Estimates from a network trained on simulations for possibly hypothetical materials:

crystal, symmetry, theory, remark, result
orthorhombic YCuS2 (001)/rhombohedral RbHoS2 (10-14), -, ML-r²SCAN+rVV10, this method failed a lab check, W_sep 0.5 J/m²
Au7Sb, Fm-3m, ML-DFT-r2SCAN, -, shear modulus 14 GPa
Hf9Cd3B9PdC, "F-43m, #216", ML-DFT-PBEsol, -, electron-phonon resistivity at 300 K 51 μΩ cm
MnNa2Se2(021) slab, "Ibam, #72", ML-DFT-r2SCAN, -, ionization energy 4.0 eV
amorphous C76As24 at 2.043 g/cm³, -, ML-r²SCAN+rVV10, a learned potential made the glass, Young modulus 142 GPa
LaAlO3/NaSbO3 on LSAT(001), -, an ML model of a dielectric-dependent hybrid + spin-orbit coupling, this method failed a lab check, valence band offset (LaAlO3 relative to NaSbO3) 0.8 eV
Ga2Zn3Se6, "R3, #146", ML-DFT-r2SCAN, without LO-TO splitting, ω_max(Γ) 263 cm⁻¹
ZnK9Fr28Cl39, "Immm, #71", ML-DFT-HSE06, -, estimated electronic band gap 5.2 eV
Tl5Cs5IBrCl8, "P-1, #2", ML-r²SCAN+rVV10, without LO-TO splitting, ω_max(Γ) 176 cm⁻¹
a-Ga39Sb33S28, -, ML-r²SCAN+rVV10, a learned potential made the glass, per-atom formation energy -0.3 eV atom⁻¹
a-Hf0.58Ti0.25Si0.17O2, -, ML-r²SCAN+rVV10, a learned potential made the glass, density 6.9 g cm⁻³
V2InSc2, "P4/mbm, #127", "ML-r²SCAN, quasi-harmonic to first order", -, direction-averaged linear expansion coefficient αL(300 K) computed with the r2SCAN functional 11 10⁻⁶/K